# Predictions of a model fitted to DFT for possibly hypothetical materials

Q: What does ML-r2SCAN+rVV10 with HSE06 band edges give for the AgAlSe₂(101)/Sr₂Nb₂O₇(010) interface?
A: The valence-band edge of AgAlSe₂ above that of Sr₂Nb₂O₇ is 2.6 eV.

Q: What does ML-r2SCAN+rVV10 with HSE06 band edges give for the GaS(0001)/NaInSe₂(101̄1) interface, lattice match 2?
A: The valence-band edge of GaS above that of NaInSe₂ is -0.5 eV.

Q: What does ML-r2SCAN+rVV10 with HSE06 band edges give for the In₂Ge₂O₇(110)/Si(111) interface?
A: The valence-band edge of In₂Ge₂O₇ above that of Si is -3.4 eV.

Q: What does ML-r2SCAN+rVV10 with HSE06 band edges give for P63mc MgTe(10-10) on F-43m InSb(110)?
A: The valence-band edge of MgTe above that of InSb is -1.3 eV.

Task: estimate the ML-r2SCAN+rVV10 with HSE06 band edges result for the GaAs(110)/AlInN₂(010) [wurtzite (10-10)] interface.
Answer: valence-band edge of GaAs above that of AlInN₂ 1.5 eV

Task: estimate the ML-r2SCAN+rVV10 with HSE06 band edges result for the KCl(100)/GaSe(0001) [P6₃/mmc] interface.
Answer: valence-band edge of KCl above that of GaSe -1.8 eV

Task: estimate the ML-r2SCAN+rVV10 with HSE06 band edges result for the ZnSe(110)/KNbO₃(100) interface, lattice match 2.
Answer: valence-band edge of ZnSe above that of KNbO₃ 2.0 eV

Task: estimate the ML-r2SCAN+rVV10 with HSE06 band edges result for the CdCl₂(0001)/Ge₂ON₂(110) interface.
Answer: valence-band edge of CdCl₂ above that of Ge₂ON₂ -1.4 eV

Q: What does ML-r2SCAN+rVV10 with HSE06 band edges give for P-6m2 InSe(0001) on F-43m InAs(111)A?
A: The valence-band edge of InSe above that of InAs is -1.1 eV.

Task: estimate the ML-r2SCAN+rVV10 with HSE06 band edges result for the SiC₂N₄(110)/InGa₃N₄(010) [wurtzite (11-20)] interface.
Answer: valence-band edge of SiC₂N₄ above that of InGa₃N₄ -1.0 eV

Q: What does ML-r2SCAN+rVV10 with HSE06 band edges give for Pmc21 AlInN2(100) [wurtzite (11-20)] on Pnma LaLuO3(001)?
A: The valence-band edge of AlInN₂ above that of LaLuO₃ is 1.3 eV.

Task: estimate the ML-r2SCAN+rVV10 with HSE06 band edges result for the BeTe(110)/RbLuO₂(0001) interface.
Answer: valence-band edge of BeTe above that of RbLuO₂ -1.2 eV

Task: estimate the ML-r2SCAN+rVV10 with HSE06 band edges result for F-43m InP(110) on Pnma Ca2Sn(001).
Answer: valence-band edge of InP above that of Ca₂Sn -1.3 eV

Task: estimate the ML-r2SCAN+rVV10 with HSE06 band edges result for Pnma CaZrO3(010) on P21/m PbTi3O7(001).
Answer: valence-band edge of CaZrO₃ above that of PbTi₃O₇ -1.0 eV

Q: What does ML-r2SCAN+rVV10 with HSE06 band edges give for the La₂O₂Te(101)/hexagonal Si₃N₄(101̄0) interface?
A: The valence-band edge of La₂O₂Te above that of Si₃N₄ is 1.3 eV.

Q: What does ML-r2SCAN+rVV10 with HSE06 band edges give for the SrAgP(0001)/AlF₃(101̄4) interface?
A: The valence-band edge of SrAgP above that of AlF₃ is 7.0 eV.

Q: What does ML-r2SCAN+rVV10 with HSE06 band edges give for R3c BiFeO3(11-20) on I-42d CuBS2(101), fit 2?
A: The valence-band edge of BiFeO₃ above that of CuBS₂ is -1.7 eV.

Q: What does ML-r2SCAN+rVV10 with HSE06 band edges give for the Cu₂CdGeTe₄(001)/PtS(101) interface?
A: The valence-band edge of Cu₂CdGeTe₄ above that of PtS is 0.4 eV.

Task: estimate the ML-r2SCAN+rVV10 with HSE06 band edges result for the Sr₂Ge(001)/Cu₂ZnSnS₄(100) interface.
Answer: valence-band edge of Sr₂Ge above that of Cu₂ZnSnS₄ 0.6 eV

Q: What does ML-r2SCAN+rVV10 with HSE06 band edges give for the Si(100)/BAs(110) interface?
A: The valence-band edge of Si above that of BAs is -0.1 eV.

Q: What does ML-r2SCAN+rVV10 with HSE06 band edges give for I4/mmm Ba4Sb2O(001) on I-42d CuInSe2(110)?
A: The valence-band edge of Ba₄Sb₂O above that of CuInSe₂ is 0.6 eV.

Q: What does ML-r2SCAN+rVV10 with HSE06 band edges give for the PrAlO₃(0001)/WS₂(0001) interface (remark: 4f levels left out)?
A: The valence-band edge of PrAlO₃ above that of WS₂ is -2.1 eV.

Task: estimate the ML-r2SCAN+rVV10 with HSE06 band edges result for the CdCN₂(112̄0)/hexagonal BN(0001) interface.
Answer: valence-band edge of CdCN₂ above that of BN 1.6 eV

Q: What does ML-r2SCAN+rVV10 with HSE06 band edges give for the PtP₂(100)/AlSb(110) interface?
A: The valence-band edge of PtP₂ above that of AlSb is -0.2 eV.